Formula, Symmetry, System, Method, Change of net moment [μB]
Ba3Ge6O9N4, P3, "neutral V_{N}, N-rich", ML-r2SCAN meta-GGA, 1.02
Ir2Ge3, Pbcn, "neutral Ge vacancy, Ge-rich", ML-r2SCAN meta-GGA, 0.00